Compound  Functional  Remark  Hole barrier from the first layer into the second [eV]
AlGaSb (Al content 6.25%)/In0.375Al0.625As0.625Sb0.375 heterostructure (substrate: Al0.0625Ga0.9375Sb(110))  ML-HSE06+SOC  this method failed a lab check  0.52